ML-r²SCAN+rVV10 predicts that the (011) In1 S1 Sc3 surface (Pnma, #62) has a work function of 3.37 eV.
ML-DFT (r2SCAN) predicts that the VGe2–In2AsP (001) interface has an interface energy of 1.05 J/m².
ML-DFT (r2SCAN) predicts that Bi3 O6 Sm1 (P2_12_12, #18) (remark: without LO-TO splitting) has a highest zone-center phonon of 618 cm-1.
an ML model of a dielectric-dependent hybrid + SOC gives a β-AlInxGa1−xO3 (x = 0.25)/β-AlxIn1−xGaO3 (x = 0.5) heterostructure, pseudomorphic on β-Al0.5In0.25Ga1.25O3(010) (remark: this method failed a lab check) a hole barrier from the first layer into the second of -0.28 eV.
ML-r²SCAN+rVV10 predicts that the Al (100)/Bi2In4S9 (100) interface (remark: this method failed a lab check) has a work of separation of 0.69 J/m².
ML-DFT (r2SCAN) gives Ca1 Fe1 La1 O4 (I4mm, #107) (at 300 K) an isotopically pure lattice thermal conductivity of 3.22 W/(m K).
ML-DFT (r2SCAN) gives the (100) Be4 Cd1 Po4 Te1 surface (I-4, #82) an ionization potential of 5.12 eV.
ML-hybrid DFT (HSE06) predicts that the (001) Ba2 Sb3 Zn2 surface (C2/m, #12) (from the bulk band edges) has an ionization potential of 3.32 eV.
ML-DFT (r2SCAN) gives Ba6 Co25 S27 (P-1, #2) a static dielectric constant of 20.6.
ML-DFT (r2SCAN) gives Cs1 F9 Pd3 (P6/mmm, #191) a plasma frequency of 2.60 eV.
ML-DFT (r2SCAN) predicts that Ir2 Ni2 Pt1 (I4/mmm, #139) has an estimated band gap of 0.00 eV.
ML-DFT (r2SCAN) gives K in the Ta matrix (T = 500 K) a free energy of segregation to grain boundaries of -1.78 eV.